{"compound": "H in Al at 850 K", "method": "ML-r2SCAN", "GB segregation free energy [eV]": -0.2}
{"compound": "solid solution of vanadium in platinum at a temperature of 650 K", "method": "ML-r2SCAN", "GB segregation free energy [eV]": 0.0}
{"compound": "Sn in Cu at 400 K", "method": "ML-r2SCAN", "GB segregation free energy [eV]": -0.6}
{"compound": "solid solution of tungsten in aluminum at a temperature of 900 K", "method": "ML-r2SCAN", "GB segregation free energy [eV]": -0.3}
{"compound": "solid solution of sulfur in cobalt at a temperature of 800 K", "method": "ML-r2SCAN", "GB segregation free energy [eV]": -1.0}
{"compound": "Cr in Cu at 750 K", "method": "ML-r2SCAN", "GB segregation free energy [eV]": -0.3}
{"compound": "solid solution of magnesium in titanium at a temperature of 550 K", "method": "ML-r2SCAN", "GB segregation free energy [eV]": -0.2}
{"compound": "solid solution of sodium in tantalum at a temperature of 700 K", "method": "ML-r2SCAN", "GB segregation free energy [eV]": -1.0}
{"compound": "solid solution of phosphorus in rhodium at a temperature of 550 K", "method": "ML-r2SCAN", "GB segregation free energy [eV]": -1.5}
{"compound": "Mg in Al at 550 K", "method": "ML-r2SCAN", "GB segregation free energy [eV]": -0.3}
{"compound": "solid solution of tungsten in palladium at a temperature of 900 K", "method": "ML-r2SCAN", "GB segregation free energy [eV]": -0.1}
{"compound": "solid solution of iodine in cobalt at a temperature of 550 K", "method": "ML-r2SCAN", "GB segregation free energy [eV]": -1.3}
{"compound": "solid solution of lithium in aluminum at a temperature of 450 K", "method": "ML-r2SCAN", "GB segregation free energy [eV]": -0.2}
{"compound": "solid solution of yttrium in copper at a temperature of 700 K", "method": "ML-r2SCAN", "GB segregation free energy [eV]": -1.4}
{"compound": "solid solution of nitrogen in tungsten at a temperature of 550 K", "method": "ML-r2SCAN", "GB segregation free energy [eV]": -2.9}
{"compound": "Co in hcp Co at 600 K", "method": "ML-r2SCAN", "GB segregation free energy [eV]": -0.1}
{"compound": "solid solution of nitrogen in platinum at a temperature of 550 K", "method": "ML-r2SCAN", "GB segregation free energy [eV]": -0.4}
{"compound": "C in W at 600 K", "method": "ML-r2SCAN", "GB segregation free energy [eV]": -2.8}
{"compound": "solid solution of tungsten in aluminum at a temperature of 600 K", "method": "ML-r2SCAN", "GB segregation free energy [eV]": -0.4}
{"compound": "K in Ti at 750 K", "method": "ML-r2SCAN", "GB segregation free energy [eV]": -0.5}
{"compound": "solid solution of sulfur in gold at a temperature of 550 K", "method": "ML-r2SCAN", "GB segregation free energy [eV]": -0.7}
{"compound": "Ba in Cu at 800 K", "method": "ML-r2SCAN", "GB segregation free energy [eV]": -2.3}
{"compound": "La in Rh at 600 K", "method": "ML-r2SCAN", "GB segregation free energy [eV]": -1.8}
{"compound": "solid solution of oxygen in titanium at a temperature of 450 K", "method": "ML-r2SCAN", "GB segregation free energy [eV]": -0.1}
{"compound": "solid solution of arsenic in gold at a temperature of 400 K", "method": "ML-r2SCAN", "GB segregation free energy [eV]": -0.4}
{"compound": "Pt dissolved in Co (hcp) at 600 K", "method": "ML-r2SCAN", "GB segregation free energy [eV]": -0.2}
{"compound": "solid solution of barium in iridium at a temperature of 600 K", "method": "ML-r2SCAN", "GB segregation free energy [eV]": -2.7}
{"compound": "solid solution of mercury in silver at a temperature of 750 K", "method": "ML-r2SCAN", "GB segregation free energy [eV]": -0.1}
{"compound": "La in Ni at 650 K", "method": "ML-r2SCAN", "GB segregation free energy [eV]": -2.2}
{"compound": "solid solution of tin in molybdenum at a temperature of 400 K", "method": "ML-r2SCAN", "GB segregation free energy [eV]": -1.0}
{"compound": "K in Pt at 900 K", "method": "ML-r2SCAN", "GB segregation free energy [eV]": -1.2}
{"compound": "solid solution of iron in aluminum at a temperature of 850 K", "method": "ML-r2SCAN", "GB segregation free energy [eV]": -0.3}